Estimates for ideal, clean interfaces

Crystal & Method & Remark & Result \\
\hline
Fdd2 Au2O3(010) on P63/mmc Na3Sb(10-10) & ML-r2SCAN+rVV10 & - & work of interfacial separation 2.2 J m⁻² \\
Fm-3m DyH₂ (111) grown on 6H SiC (0001)A & ML-r2SCAN+rVV10 & this method failed a lab check: work of separation & work of interfacial separation 3.1 J m⁻² \\
Pm-3m Pd3Sn(100) on P21/c MoO2(010) & ML-r2SCAN+rVV10 & - & work of interfacial separation 1.4 J m⁻² \\
Im-3m Cr(100) on P6/mmm ThNi2(10-11) & ML-r2SCAN+rVV10 & - & work of interfacial separation 3 J m⁻² \\
P63/mmc Nb2AlC(0001) on I41md NbAs(101) & ML-r2SCAN+rVV10 & - & work of interfacial separation 4.2 J m⁻² \\
Ir(111) on NbC(110) (rock salt structure) & ML-r2SCAN+rVV10 & this method has passed no lab check, and failed one on pairs that react & work of separation (WoS) 4.9 J m⁻² \\
P6₃/mmc Sm (0001) grown on P6₃/mmc Ta₃AlC₂ (0001) & ML-r2SCAN+rVV10 & - & work of interfacial separation 3.5 J m⁻² \\
Pa-3 RuTe2(100) on F-43m GaP(110) & ML-r2SCAN+rVV10 & - & work of interfacial separation 1.1 J m⁻² \\
Pd₂Si (0001)/Re (0001) interface & ML-r2SCAN+rVV10 & this method has passed no lab check, and failed one on pairs that react & work of separation (WoS) 3.6 J m⁻² \\
P6₃/mmc Ti (0001) grown on I-42d CuGaSe₂ (103) & ML-r2SCAN+rVV10 & this method failed a lab check: work of separation & work of interfacial separation 2.9 J m⁻² \\
Fd-3m LaRh₂ (111) grown on I4/mcm V₅Si₃ (101) & ML-r2SCAN+rVV10 & - & work of interfacial separation 3.5 J m⁻² \\
Cmcm ZrSi₂ (021) grown on P6₃/mmc Cr₂AlC (0001) & ML-r2SCAN+rVV10 & - & work of interfacial separation 4.4 J m⁻² \\